# Estimates from a network trained on simulations for known or invented materials (not simulated directly)

We ran ML-r2SCAN+rVV10 on Fm-3m KBr(100) on P63/mmc MoTe2(0001) and found that its interface dipole is -0.21 eV. We ran ML-r2SCAN meta-GGA on Sc7Cd4Si2Rh3 (C2/m) and found that its elastic constant (C11) is 148 GPa. When Y3Ni2Zn3 (P-62m) is calculated with ML-r2SCAN meta-GGA, the unscreened plasma energy of free electrons is 3.81 eV. We ran ML-r2SCAN shifted to the HSE06 gap on RbCs2LuV2O8 (P-3m1) and found that its refractive index at 589 nm is 1.90.